Estimated by a model fitted to DFT

rhombohedral As (0001) with a cubic DyH₂ (111) overlayer / ML-estimated r2SCAN+rVV10 / work of separation W_sep 1.33 J/m2
P63/mcm Sc5Si3(10-10) on Fm-3m Ag(111) / ML-estimated r2SCAN+rVV10 / work of separation W_sep 2.35 J/m2